Output of a DFT surrogate for possibly hypothetical materials:

crystal; symmetry; method; result
tetragonal In2Se4Te; No. 87; ML-r2SCAN+rVV10; highest lattice vibrational frequency 239 1/cm
triclinic O16RuSn11Sr4; No. 1; ML-r2SCAN; energy of the lowest non-ferromagnetic order relative to the ferromagnetic state -3 meV per magnetic atom